Machine-learning estimates for known or invented materials (not first-principles results):

Calculations on SrBi2TeO6 [P2_1/c] with ML-r²SCAN yield an electron effective mass of 0.9 electron masses.

With ML-r²SCAN with HSE06 band edges, we obtain for an YPt2/β-Ga2O3(100) stack (remark: this method failed a lab check) an electron barrier of 0.3 eV.

With ML-r²SCAN with HSE06 band edges, we obtain for a Mn-on-Mg substitution in majindeite (Mg2Mo3O8) (remark: further charges may be stable) a transition level above valence band (0/-1) of 2.7 eV.

With ML-r²SCAN+rVV10, we obtain for BaSeF6 [P1] an estimated band gap of 5.3 eV.

With ML-r²SCAN+rVV10, we obtain for Sc2VTe4 [C2/m] a hole mass of 0.9 m_e.

With ML-r²SCAN, we obtain for Ba10CoP2Se2N4 [P2_12_12_1] a bulk modulus of 41 GPa.

With an ML model of a dielectric-dependent hybrid + SOC, we obtain for the junction between β-Al0.25In0.5Ga1.25O3 and β-Al0.75In0.5Ga0.75O3, strained to β-Ga2O3 (010) (remark: this method failed a lab check) an electron barrier from the first layer into the second of 0.3 eV.

With ML-r²SCAN+rVV10, we obtain for Y5SbP4 [Cmcm] a formation energy of -1.8 eV per atom.

Calculations on AgCu7F12 [R-3] with ML-r²SCAN+U yield an estimated band gap of 0.0 eV.

With ML-r²SCAN+rVV10, we obtain for the titanium(10-10)/ML hafnium disulfide junction a unrelaxed work of separation of 3.4 J/m².

With ML-r²SCAN+rVV10 with HSE06 band edges, we obtain for the cubic magnesium selenide (100)/trigonal germanium nitride (10-10) heterointerface a valence offset (film less substrate) of 0.7 eV.

With ML-r²SCAN+rVV10 with HSE06 band edges, we obtain for the trigonal AgScSe2(10-12)/hexagonal molybdenum diselenide (0001) heterointerface a valence offset (film less substrate) of 0.1 eV.

With ML-r²SCAN, we obtain for Ta5Zn5Ru3W3 [P6_3/mmc] a formation energy of -0.2 eV per atom.

Calculations on RbAgTcCl6 [P-31c] with ML-HSE06 yield an estimated band gap of 2.7 eV.

With ML-r²SCAN with HSE06 band edges, we obtain for an erbium monosulfide/aluminum arsenide (001) stack (remark: this method failed a lab check; 4f levels left out) an electron barrier of 1.1 eV.

With ML-r²SCAN and r²SCAN+rVV10, we obtain for BaHgBr4 [C2] a static dielectric constant of 10.

Calculations on an Al-on-Ti substitution in lead titanate (PbTiO3) [P4mm] with ML-r²SCAN with HSE06 band edges (remark: further charges may be stable) yield a transition level above valence band (+1/0) of 0.1 eV.

Calculations on cubic ZrRh3(100) on hexagonal yttrium fluorosulfide (0001) with ML-r²SCAN+rVV10 (remark: this method failed a lab check) yield a work of separation of 1.3 J/m².

Calculations on Gd3In5O12 [I-43m] with ML-r²SCAN and HSE06 yield an electronic permittivity of 4.0.

Calculations on cubic iridium(100) on monoclinic LSO(11-1) with ML-r²SCAN+rVV10 (remark: this method failed a lab check) yield a work of separation of 1.5 J/m².

With ML-r²SCAN, we obtain for Sc5RhZn2 [R-3m] an estimated band gap of 0.0 eV.

Calculations on Mg3V8ZnTe18O6 [Pca21] with ML-r²SCAN+U yield a bulk modulus of 24 GPa.

Calculations on the Pd2Zn (013) surface [Pnma] with ML-r²SCAN yield a work function of 4.8 eV.

With ML-r²SCAN+rVV10, we obtain for Rb2LiNbTe4 [Fddd] a hole mass of 1.0 m_e.